# Predictions of a model fitted to DFT for materials that may not exist

Formula	Symmetry	Theory	Predicted least direct gap [eV]
Ga2SiTe	I-42d	ML-DFT-r2SCAN	1.26